# ML estimates

According to ML-DFT-HSE06, Mg2Al4In6Sn3Se20 (P1) has a predicted band gap E_g of 2.02 eV.
According to ML-DFT-r2SCAN, hexagonal InAuLa (P6̄2m) has an intrinsic resistivity at 300 K of 50 micro-ohm cm.
At the ML-DFT-r2SCAN level, tetragonal FeTh₂C₂ (I4/mmm) shows an enthalpy of formation of -0.31 eV atom⁻¹.
At the ML-DFT-r2SCAN level, La7Al3 (Pbcn) shows an intrinsic resistivity at 300 K of 311 micro-ohm cm.